# Surrogate-model predictions for materials that may not exist (not simulated directly)

MoO$_3$ [P4$_2$/mnm] / ML-DFT-HSE06 / electronic contribution to the dielectric constant 5.66
Ag$_2$MgSiTeS$_3$ [P1], T/K = 300 / ML-DFT-r2SCAN / κ$_L$ (isotopically pure) 0.65 W/m-K
Hf5Po4 [P63/mcm] / ML-DFT-r2SCAN / intraband plasma frequency 2.59 eV
VB(111)/Ru(0001) interface / ML-r²SCAN+rVV10 (remark: this method failed a lab check) / work of separation 5.41 J m-2
CsSbO$_2$ [C2/c] / ML-DFT-r2SCAN / static relative permittivity 9.5
HgBr$_2$ [P6$_3$/mmc] / ML-HSE06+D3 / estimated band gap E$_g$ 2.71 eV
LaInO$_3$(001)/Pt(001) interface / ML-r²SCAN+rVV10 with HSE06 band edges / electron Schottky barrier 2.11 eV
Rh$_5$SnS$_2$ [C2/c] / ML-r²SCAN+rVV10 / shear modulus of elasticity 59 GPa
Si$_{61}$Zr$_{39}$ glass (density 2.450 g/cm³) / ML-r²SCAN+rVV10 (remark: a learned potential made the glass) / E-modulus 136 GPa
non-crystalline Co$_{41}$Zn$_{35}$B$_{24}$ / ML-DFT-r2SCAN (remark: a learned potential made the glass; the modulus is about 15% above a fully relaxed glass's) / E-modulus 135 GPa
Ag3In8Ga [C2], (001) surface / ML-DFT-r2SCAN / surface energy σ 0.59 J m-2
amorphous Ge20B6Te71As3 / ML-r²SCAN with HSE06's shift (remark: a learned potential made the glass; this method failed a lab check) / estimated Tauc bandgap E$_g$ 0.65 eV